Surrogate-model predictions

Q: What does ML-predicted HSE06 give for a Pt atom occupying a Si site next to a Fe atom at an interstitial site in silicon?
A: The binding energy associated with Pt_Si(0) + Fe_i(+1) → Pt_Si–Fe_i(+1) is 0.71 eV.

Q: What does ML-estimated HSE06 give for the nearest-neighbour configuration of the Sn-on-Si substitution and the Cu-on-Si substitution in α-quartz SiO2?
A: The defect-pair binding energy for Cu_Si(-1) + Sn_Si(0) → Cu_Si–Sn_Si(-1) is 0.54 eV.

Q: What does ML-estimated HSE06 give for Sr substituting for Be beside Ge in place of one Be atom in wurtzite BeO?
A: The binding energy of the neutral pair is 0.31 eV.

Q: What does ML-predicted HSE06 give for the Co_i defect paired with the Sr_Ga substitutional defect at nearest-neighbour distance in beta-Ga2O3?
A: The fixed-charge binding energy (q = 0) is 0.53 eV.